A fitted model's guesses for materials that may not exist.

We ran ML-r2SCAN+U on Ag1 La16 Ni7 O32 (P-1, triclinic) and found that its electron effective mass is 4.1 m_e.
We ran ML-r²SCAN on the (101) surface of LaMg4Si2 (P42/mnm) and found that its surface energy is 0.94 J/m2.
When H5PbC5I2ClO2 (Cm, monoclinic) is calculated with ML-r2SCAN+rVV10, the electron effective mass is 1.56 m_e.
When MnC6H2O4Cl2·2H2O (P-1, triclinic) is calculated with ML-r2SCAN+rVV10 and HSE06, the electronic permittivity is 2.88.
We ran ML-r2SCAN+rVV10 on amorphous Ge39P31Te30 (remark: a learned potential made the glass) and found that its formation energy is 0.12 eV/atom.
When HfRh on Ge(110) is calculated with ML-r2SCAN with HSE06 band edges (remark: this method failed a lab check), the electron barrier is 0.53 eV.
When Se4 W1 Zr1 (Pmmn, orthorhombic) is calculated with ML-HSE06, the estimated band gap is 0.43 eV.
When a Ni(100) contact to 1L WSi2N4 is calculated with ML-r2SCAN+rVV10 with HSE06 band edges (remark: this method failed a lab check), the electron barrier is 0.42 eV.
When F3 N1 O6 P1 U1 (C2/c, monoclinic) is calculated with ML-r2SCAN+rVV10, the hole mass is 15.0 m_e.
We ran ML-r²SCAN on Au7 Ca3 (P63mc, hexagonal) and found that its estimated band gap is 0.00 eV.
When ordered Cd0.2Zn0.8Te (P21, monoclinic) is calculated with ML-r²SCAN, the hole mass is 0.62 m_e.
We ran ML-r²SCAN on As2 Rh5 (P42/nmc, tetragonal) and found that its bulk modulus is 222 GPa.
We ran ML-r²SCAN on Cr1 H7 K3 (Fmm2, orthorhombic) and found that its hole mass is 29.4 m_e.
We ran ML-r2SCAN+rVV10 with HSE06 band edges on an YNiSb(100)/ferroelectric orthorhombic ZrO2(100) stack and found that its valence offset (film less substrate) is 4.46 eV.
We ran ML-HSE06 + SOC on the AlxGa1−xSb (x = 0.3125)–In0.625Al0.375P0.6875Sb0.3125 heterointerface, pseudomorphic on InP(001) (remark: this method failed a lab check) and found that its electron barrier from the first layer into the second is -0.20 eV.
When As7 Br1 Sn2 (P321, trigonal) is calculated with ML-r2SCAN+rVV10, the hole mass is 0.59 m_e.
When amorphous 57.7Al2O3-22.5Sc2O3-19.8SiO2 (mol%) is calculated with ML-r²SCAN (remark: a learned potential made the glass), the formation energy is -3.24 eV/atom.
We ran ML-r2SCAN with HSE06 band edges on Sb on Sn's site in ZnSnO3 (R3c) (remark: further charges may be stable) and found that its transition level above valence band (+1/0) is 3.15 eV.
We ran ML-r²SCAN on the (010) face of As1 Ru1 Se1 (Pc, monoclinic) and found that its surface energy is 1.18 J/m2.
When Ag6 Bi3 Er1 Se12 Y2 (P2/m, monoclinic) is calculated with ML-r²SCAN, the electronic permittivity is 12.3.
We ran ML-r2SCAN+rVV10 with HSE06 band edges on Cr3C(011) on Sb2S3(100) (remark: this method failed a lab check) and found that its electron barrier is 0.74 eV.
When Mg1 N2 Si1 (P1, triclinic) is calculated with ML-r²SCAN, the electronic permittivity by r2SCAN is 4.12.
We ran ML-r2SCAN+U on Sr3Ga2OsO9 (P-3m1) and found that its formation energy is -2.39 eV/atom.
When ordered CrSn0.5Ge0.5O3F2 (Cmcm, orthorhombic) is calculated with ML-HSE06, the estimated band gap is 2.06 eV.